Estimates for ideal, clean interfaces

Calculations on Pb(001) deposited on MoN-terminated MoN(11−20) with ML-predicted r²SCAN+rVV10 (remark: this method has passed no lab check, and failed one on pairs that react) yield an interfacial work of separation of 1.42 J/m².
Calculations on tetragonal Sn(101)/rock-salt TbAs(100) with ML-predicted r²SCAN+rVV10 yield an interfacial work of separation of 0.86 J/m².
Calculations on NaCl-type NdSb(100)/fcc Pb(111) with ML-predicted r²SCAN+rVV10 yield an interfacial work of separation of 0.78 J/m².
With ML-predicted r²SCAN+rVV10, we obtain for wurtzite CuI(10-10)/rhombohedral Al2O3(0001) an interfacial work of separation of 0.56 J/m².
With ML-predicted r²SCAN+rVV10, we obtain for hexagonal Zr5Al3C(0001)/hexagonal YGa2(0001) an interfacial work of separation of 2.73 J/m².
With ML-predicted r²SCAN+rVV10, we obtain for Pm-3m YbIn(110) on Pm-3m LuMg(110) an interfacial work of separation of 2.35 J/m².
Calculations on marcasite-type NiSb2(010)/tetragonal Cr5B3(101) with ML-predicted r²SCAN+rVV10 yield an interfacial work of separation of 2.68 J/m².
With ML-predicted r²SCAN+rVV10, we obtain for tetragonal Mo3B2(201)/rhombohedral RbHoO2(10-14) (remark: this method failed a lab check: work of separation) an interfacial work of separation of 1.18 J/m².
Calculations on pyrite-type PdAs2(110)/tetragonal Cu2CdSiTe4(001) with ML-predicted r²SCAN+rVV10 (remark: this method failed a lab check: work of separation) yield an interfacial work of separation of 0.68 J/m².
Calculations on hexagonal Ti(0001)/zircon-type HfSiO4(100) with ML-predicted r²SCAN+rVV10 (remark: this method failed a lab check: work of separation) yield an interfacial work of separation of 1.97 J/m².
Calculations on CoAl(110) deposited on TiN(110) with ML-predicted r²SCAN+rVV10 (remark: this method has passed no lab check, and failed one on pairs that react) yield an interfacial work of separation of 3.09 J/m².
With ML-predicted r²SCAN+rVV10, we obtain for hexagonal La(0001)/CsCl-type YbIn(110) an interfacial work of separation of 1.82 J/m².
Calculations on half-Heusler NbFeSb(100)/tetragonal Ba2SnO4(001) with ML-predicted r²SCAN+rVV10 yield an interfacial work of separation of 1.42 J/m².
Calculations on Pnma CsPbBr3(010) on P-4m2 AlInP2(112) [zincblende (110)] with ML-predicted r²SCAN+rVV10 yield an interfacial work of separation of 0.62 J/m².
With ML-predicted r²SCAN+rVV10, we obtain for Ru(0001) deposited on K-terminated KMgF3(001) (remark: this method failed a lab check: a work of adhesion's change between two substrates) an interfacial work of separation of 0.36 J/m².
With ML-predicted r²SCAN+rVV10, we obtain for WC-type ZrTe(10-10)/hcp Lu(10-10) an interfacial work of separation of 1.91 J/m².
With ML-predicted r²SCAN+rVV10, we obtain for hexagonal LaZn5(10-10)/tetragonal ZrH2(101) an interfacial work of separation of 1.93 J/m².
With ML-predicted r²SCAN+rVV10, we obtain for cubic YZn(100)/orthorhombic Ca3VN3(100) (remark: this method failed a lab check: work of separation) an interfacial work of separation of 1.41 J/m².
Calculations on orthorhombic PtSi(100)/cubic SnF3(111) with ML-predicted r²SCAN+rVV10 (remark: this method failed a lab check: work of separation) yield an interfacial work of separation of 1.08 J/m².
With ML-predicted r²SCAN+rVV10, we obtain for orthorhombic NiGe(001)/orthorhombic YSi(111) an interfacial work of separation of 2.21 J/m².
With ML-predicted r²SCAN+rVV10, we obtain for hexagonal Ti2AlC(0001)/post-perovskite CaPtO3(110) (remark: this method failed a lab check: work of separation) an interfacial work of separation of 7.33 J/m².
With ML-predicted r²SCAN+rVV10, we obtain for B2 YAg(111)/hexagonal NbAu2(11-20) an interfacial work of separation of 3.06 J/m².
With ML-predicted r²SCAN+rVV10, we obtain for L12 Ni3Si(110)/cubic TmAu(110) an interfacial work of separation of 3.91 J/m².
With ML-predicted r²SCAN+rVV10, we obtain for Fm-3m ZrB12(100) on I4/mmm Hf3Te2(001) an interfacial work of separation of 0.66 J/m².
Calculations on cubic BaSe(100)/cubic PrN(100) with ML-predicted r²SCAN+rVV10 yield an interfacial work of separation of 0.5 J/m².
With ML-predicted r²SCAN+rVV10, we obtain for cubic FeNi3(110)/tetragonal CuGaSe2(101) (remark: this method failed a lab check: work of separation) an interfacial work of separation of 2.06 J/m².
With ML-predicted r²SCAN+rVV10, we obtain for Ag(001) deposited on TiAl-terminated Ti3AlC(111) (remark: this method has passed no lab check, and failed one on pairs that react) an interfacial work of separation of 2.83 J/m².
With ML-predicted r²SCAN+rVV10, we obtain for tetragonal TmOI(001)/orthorhombic CaTiO3(010) an interfacial work of separation of 0.45 J/m².
With ML-predicted r²SCAN+rVV10, we obtain for P6/mmm MgB2(10-11) on Fm-3m NdSe(100) an interfacial work of separation of 1.43 J/m².
With ML-predicted r²SCAN+rVV10, we obtain for WC-type MoP(0001)/tetragonal AlInP2(001) [zincblende (100)] (remark: this method failed a lab check: work of separation) an interfacial work of separation of 3.4 J/m².
With ML-predicted r²SCAN+rVV10, we obtain for cubic LaPb3(110)/ε-ZnO2H2(001) (remark: this method failed a lab check: work of separation) an interfacial work of separation of 1.05 J/m².
Calculations on tetragonal Bi2OS2(001)/tetragonal La2O2Te(102) with ML-predicted r²SCAN+rVV10 yield an interfacial work of separation of 0.63 J/m².